A fitted model's guesses for real and hypothetical materials (not first-principles results)

ML-r²SCAN gives Er5Ga3 on AlN(10-10) a specific interface energy γ_i of 1.12 J/m².
ML-r2SCAN+rVV10 gives Cs3As2Cl9 (Pnma) (remark: without LO-TO splitting) an ω_max(Γ) of 318 cm⁻¹.